Estimates, from a fitted model

For each compound: ML-estimated energy of formation [eV/atom]; ML-estimated total thermal conductivity [W m⁻¹ K⁻¹]; ML-estimated polycrystalline bulk modulus [GPa]
La0.85Gd0.15H2.9, -0.62 3.2 68
OsInS, -0.32 6.6 123
O4RuS, -1.3 6.6 65
TbGd2As3, -1.6 3.2 80
Ni0.1Co0.9As2.92, -0.24 9 128
SnCdS3, -0.63 1.5 60
Cs5GdTe4, -1.4 0.71 12.9
Mg2Fe, 0.03 19 61